NiInO$_2$(210) slab in Pna2$_1$ / ML-DFT (r2SCAN) / E$_{vac}$ − E$_{VBM}$ 4.65 eV
sodium tetrathioantimonate (Na$_3$SbS$_4$) in I$\bar{4}$3m, (110) surface / ML-DFT (r2SCAN) / E$_{vac}$ − E$_{VBM}$ 4.93 eV